Ba2ZnO3 (001) [C2/c] on top of BaTiO3 (100) [P4mm], lattice match 2 by ML-r2SCAN+rVV10 (remark: this method failed a lab check) -> ideal work of separation (W_sep) 2.38 J/m²
P213 PdGa(100) on P-3m1 SrMg2As2(10-11) by ML-r2SCAN+rVV10 (remark: this method failed a lab check) -> ideal work of separation (W_sep) 1.13 J/m²
PdSb2 (111) [Pa-3] on top of Bi2Te3 (0001) [R-3m] by ML-r2SCAN+rVV10 (remark: this method failed a lab check) -> ideal work of separation (W_sep) 0.80 J/m²
ZnS (110) [F-43m] on top of Mg2Ge (110) [Fm-3m] by ML-r2SCAN+rVV10 (remark: this method failed a lab check) -> ideal work of separation (W_sep) 0.72 J/m²
SnO2 (100) [P42/mnm] on top of CaNb2O4 (010) [Pbcm] by ML-r2SCAN+rVV10 (remark: this method failed a lab check) -> ideal work of separation (W_sep) 1.51 J/m²
SnNb2O6 (100) [C2/c] on top of SnO2 (100) [P42/mnm] by ML-r2SCAN+rVV10 (remark: this method failed a lab check) -> ideal work of separation (W_sep) 0.49 J/m²
Ibam Ba2ZnAs2(110) on Cmc21 MoP2(010) by ML-r2SCAN+rVV10 (remark: this method failed a lab check) -> ideal work of separation (W_sep) 0.79 J/m²
Fm-3m Ar(100) on P-4m2 AlInAs2(100) [zincblende (110)] by ML-r2SCAN+rVV10 (remark: this method failed a lab check) -> ideal work of separation (W_sep) 0.12 J/m²
Fm-3m Pd(100) on C2/m Sb2AsS2(20-1) by ML-r2SCAN+rVV10 (remark: this method failed a lab check) -> ideal work of separation (W_sep) 2.11 J/m²
B6As (10-11) [R-3m] on top of MoS2 (0001) [R3m] by ML-r2SCAN+rVV10 (remark: this method failed a lab check) -> ideal work of separation (W_sep) 0.56 J/m²
Pt2Si (100) [I4/mmm] on top of Ni3Sn4 (100) [C2/m] by ML-r2SCAN+rVV10 (remark: this method failed a lab check) -> ideal work of separation (W_sep) 2.81 J/m²
R-3m Y2C(0001) on Cmce Ga(111) by ML-r2SCAN+rVV10 (remark: this method failed a lab check) -> ideal work of separation (W_sep) 2.40 J/m²
WB (112) [I41/amd] on top of HfPdSn (110) [F-43m] by ML-r2SCAN+rVV10 (remark: this method failed a lab check) -> ideal work of separation (W_sep) 3.48 J/m²
NbRh3 (111) [Pm-3m] on top of C (0001) [P63/mmc] by ML-r2SCAN+rVV10 (remark: this method failed a lab check) -> ideal work of separation (W_sep) 0.91 J/m²
MgWO4 (110) [P2/c] on top of Ta3N5 (110) [Cmcm] by ML-r2SCAN+rVV10 (remark: this method failed a lab check) -> ideal work of separation (W_sep) 1.28 J/m²
LaLuO3 (001) [Pnma] on top of CdSnAs2 (100) [I-42d], lattice match 2 by ML-r2SCAN+rVV10 (remark: this method failed a lab check) -> ideal work of separation (W_sep) 0.88 J/m²
KN3 (100) [I4/mcm] on top of CaCrO4 (100) [I41/amd] by ML-r2SCAN+rVV10 (remark: this method failed a lab check) -> ideal work of separation (W_sep) 0.58 J/m²
BaZrO3 (110) [Pm-3m] on top of MoTe2 (0001) [P63/mmc] by ML-r2SCAN+rVV10 (remark: this method failed a lab check) -> ideal work of separation (W_sep) 0.36 J/m²
Pnma Sn2S3(001) on R3m InGaZnO4(11-20) by ML-r2SCAN+rVV10 (remark: this method failed a lab check) -> ideal work of separation (W_sep) 0.53 J/m²
Pnma SrIn2O4(001) on P21/c La2Si2O7(011), fit 2 by ML-r2SCAN+rVV10 (remark: this method failed a lab check) -> ideal work of separation (W_sep) 1.15 J/m²
LiC (101) [Immm] on top of GaSe (0001) [P63/mmc] by ML-r2SCAN+rVV10 (remark: this method failed a lab check) -> ideal work of separation (W_sep) 0.23 J/m²
I4/mmm WSi2(101) on C2/m Al2O3(100) by ML-r2SCAN+rVV10 (remark: this method failed a lab check) -> ideal work of separation (W_sep) 0.39 J/m²
P-4m2 Ga2AsP(001) [zincblende (100)] on P63/mmc MoSe2(0001) by ML-r2SCAN+rVV10 (remark: this method failed a lab check) -> ideal work of separation (W_sep) 0.37 J/m²
Zr9S2 (001) [I41/amd] on top of TeO2 (101) [P41212] by ML-r2SCAN+rVV10 (remark: this method failed a lab check) -> ideal work of separation (W_sep) 5.33 J/m²
NbAs (001) [I41md] on top of AlN (0001)A [P63mc], lattice match 2 by ML-r2SCAN+rVV10 (remark: this method failed a lab check) -> ideal work of separation (W_sep) 3.94 J/m²
R3m Sb2TeSe2(0001) on P213 CoSi(110) by ML-r2SCAN+rVV10 (remark: this method failed a lab check) -> ideal work of separation (W_sep) 0.73 J/m²
Fd-3m Ge(110) on C2/m Ga4GeO8(20-1) by ML-r2SCAN+rVV10 (remark: this method failed a lab check) -> ideal work of separation (W_sep) 0.70 J/m²
WSi2 (001) [I4/mmm] on top of NaBiO3 (0001) [R-3] by ML-r2SCAN+rVV10 (remark: this method failed a lab check) -> ideal work of separation (W_sep) 3.49 J/m²
ZrSe3 (001) [P21/m] on top of Si3N4 (10-10) [P63/m] by ML-r2SCAN+rVV10 (remark: this method failed a lab check) -> ideal work of separation (W_sep) 0.51 J/m²
Co (100) [Fm-3m] on top of HgCdO2 (11-1) [C2/m] by ML-r2SCAN+rVV10 (remark: this method failed a lab check) -> ideal work of separation (W_sep) 1.95 J/m²
SnO2 (100) [P42/mnm] on top of Mg2Si (110) [Fm-3m] by ML-r2SCAN+rVV10 (remark: this method failed a lab check) -> ideal work of separation (W_sep) 2.21 J/m²
P63/mmc AuSn(10-11) on F-43m CdSe(110) by ML-r2SCAN+rVV10 (remark: this method failed a lab check) -> ideal work of separation (W_sep) 0.78 J/m²